ML estimates.

[an ML model of a dielectric-dependent hybrid + spin-orbit coupling] SrZr0.75Sn0.25O3/BaHf0.75Sn0.25O3 on Y0.5Bi0.5LuO3(001) (remark: this method failed a lab check): conduction band step from the first layer to the second layer = -0.03 eV
[an ML model of a dielectric-dependent hybrid + spin-orbit coupling] YxBi1−xInO3 (x = 0.5)/KTaxSb1−xO3 (x = 0.75) interface on a (001) KTaO3 substrate (remark: this method failed a lab check): conduction band step from the first layer to the second layer = -1.20 eV
[an ML model of a dielectric-dependent hybrid + spin-orbit coupling] β-Al2O3/β-(AlxGa1−x)2O3 (x = 0.125) interface on a (010) β-Al0.75In0.5Ga0.75O3 substrate (remark: this method failed a lab check): conduction band step from the first layer to the second layer = -1.71 eV
[an ML model of a dielectric-dependent hybrid + spin-orbit coupling] β-(AlxGa1−x)2O3 (x = 0.75)/β-Al1.25In0.5Ga0.25O3 interface on a (010) β-Al1.5Ga0.5O3 substrate (remark: this method failed a lab check): conduction band step from the first layer to the second layer = -1.32 eV
[an ML model of a dielectric-dependent hybrid + spin-orbit coupling] BaTiO3/NaSbO3 interface on a (001) SrTiO3 substrate (remark: this method failed a lab check): conduction band step from the first layer to the second layer = -1.00 eV
[an ML model of a dielectric-dependent hybrid + spin-orbit coupling] LaxBi1−xLuO3 (x = 0.5)/PbHfO3 interface on a (001) SrTiO3 substrate (remark: this method failed a lab check): conduction band step from the first layer to the second layer = -1.03 eV
[an ML model of a dielectric-dependent hybrid + spin-orbit coupling] β-Ga2O3/β-Al0.5In0.5GaO3 on β-AlGaO3(−201) (remark: this method failed a lab check): conduction band step from the first layer to the second layer = 0.00 eV
[an ML model of a dielectric-dependent hybrid + spin-orbit coupling] BaSnO3/BaxSr1−xZrO3 (x = 0.5) interface on a (001) LaAl0.5Ga0.5O3 substrate (remark: this method failed a lab check): conduction band step from the first layer to the second layer = 1.92 eV
[an ML model of a dielectric-dependent hybrid + spin-orbit coupling] AgTaO3/AgTaxNb1−xO3 (x = 0.5) interface on a (001) SrTiO3 substrate (remark: this method failed a lab check): conduction band step from the first layer to the second layer = -0.49 eV
[an ML model of a dielectric-dependent hybrid + spin-orbit coupling] AgTaxNb1−xO3 (x = 0.5)/LaAlO3 interface on a (001) LaAlO3 substrate (remark: this method failed a lab check): conduction band step from the first layer to the second layer = 2.19 eV
[an ML model of a dielectric-dependent hybrid + spin-orbit coupling] CaxPb1−xHfO3 (x = 0.5)/BaZrxTi1−xO3 (x = 0.75) interface on a (001) SrTiO3 substrate (remark: this method failed a lab check): conduction band step from the first layer to the second layer = -1.35 eV
[an ML model of a dielectric-dependent hybrid + spin-orbit coupling] BaGe0.25Zr0.75O3/CaHf0.75Ti0.25O3 on Ba0.5Pb0.5TiO3(001) (remark: this method failed a lab check): conduction band step from the first layer to the second layer = -0.36 eV
[an ML model of a dielectric-dependent hybrid + spin-orbit coupling] KNbO3/PbTiO3 interface on a (001) AgNbO3 substrate (remark: this method failed a lab check): conduction band step from the first layer to the second layer = 0.57 eV
[an ML model of a dielectric-dependent hybrid + spin-orbit coupling] KNbO3/Ba0.5Pb0.5Zr0.75Ge0.25O3 on SrTiO3(001) (remark: this method failed a lab check): conduction band step from the first layer to the second layer = 2.04 eV
[an ML model of a dielectric-dependent hybrid + spin-orbit coupling] β-Al1.25Ga0.75O3/β-Al1.5In0.25Ga0.25O3 on β-Al0.75Ga1.25O3(010) (remark: this method failed a lab check): conduction band step from the first layer to the second layer = -0.40 eV
[an ML model of a dielectric-dependent hybrid + spin-orbit coupling] Ca0.5Pb0.5SnO3/KTa0.75Sb0.25O3 on SrTiO3(001) (remark: this method failed a lab check): conduction band step from the first layer to the second layer = -0.45 eV
[an ML model of a dielectric-dependent hybrid + spin-orbit coupling] β-AlGaO3/β-In0.5Ga1.5O3 on β-AlIn0.5Ga0.5O3(010) (remark: this method failed a lab check): conduction band step from the first layer to the second layer = -1.46 eV
[an ML model of a dielectric-dependent hybrid + spin-orbit coupling] β-Al0.75Ga1.25O3/β-Al0.75In0.25GaO3 on β-Al1.25Ga0.75O3(010) (remark: this method failed a lab check): conduction band step from the first layer to the second layer = -0.35 eV
[an ML model of a dielectric-dependent hybrid + spin-orbit coupling] BaxPb1−xZrO3 (x = 0.5)/LaInxLu1−xO3 (x = 0.5) interface on a (001) PbSnO3 substrate (remark: this method failed a lab check): conduction band step from the first layer to the second layer = 1.70 eV
[an ML model of a dielectric-dependent hybrid + spin-orbit coupling] SrSnxTi1−xO3 (x = 0.25)/K0.5Na0.5Ta0.75Nb0.25O3 interface on a (001) PbZr0.75Ti0.25O3 substrate (remark: this method failed a lab check): conduction band step from the first layer to the second layer = -0.23 eV
[an ML model of a dielectric-dependent hybrid + spin-orbit coupling] YxBi1−xGaO3 (x = 0.5)/SrZrxTi1−xO3 (x = 0.75) interface on a (001) KTaO3 substrate (remark: this method failed a lab check): conduction band step from the first layer to the second layer = -0.44 eV
[an ML model of a dielectric-dependent hybrid + spin-orbit coupling] LaAlO3/NaSbO3 on Ba0.5Pb0.5TiO3(001) (remark: this method failed a lab check): conduction band step from the first layer to the second layer = -3.00 eV
[an ML model of a dielectric-dependent hybrid + spin-orbit coupling] Y0.5Bi0.5Al0.5Lu0.5O3/PbSnO3 interface on a (001) La0.5Bi0.5ScO3 substrate (remark: this method failed a lab check): conduction band step from the first layer to the second layer = -1.26 eV
[an ML model of a dielectric-dependent hybrid + spin-orbit coupling] LaGaxSc1−xO3 (x = 0.5)/BaxSr1−xHfO3 (x = 0.5) interface on a (001) BiInO3 substrate (remark: this method failed a lab check): conduction band step from the first layer to the second layer = -0.81 eV